# A fitted model's guesses for real and hypothetical materials (not simulated directly)

## BiOBr(001)/CaZrO<sub>3</sub>(001)
ML-r²SCAN+rVV10 results
remark: this method failed a lab check
work of separation: 0.36 J/m²

## ZrY<sub>2</sub>GeTe<sub>6</sub> (C2/m)
ML-r2SCAN meta-GGA results
mean electron effective mass: 0.51 m_e

## NbCuBaS<sub>4</sub> (I-4)
ML-r²SCAN and HSE06 results
electronic permittivity: 5.35

## HgZrMgB<sub>3</sub> (P-3m1)
ML-r²SCAN, from the Fermi surface results
mean plasma frequency: 4.32 eV

## Ga2Mo3O12 (P-1), (100) surface
an ML model of the study of adsorption in HSE06 (starting from r²SCAN's structures) results
adsorption energy of H by HSE06: 0.08 eV

## amorphous Si65Ta35 oxide
ML-r²SCAN+rVV10 results
remark: a learned potential made the glass
Young's modulus: 69 GPa

## VK<sub>2</sub>SeS<sub>2</sub>(100) (P-1)
ML-r2SCAN meta-GGA results
surface energy: 0.20 J/m2

## GaTaHfC (P-3m1)
ML-r2SCAN meta-GGA results
shear modulus: 122 GPa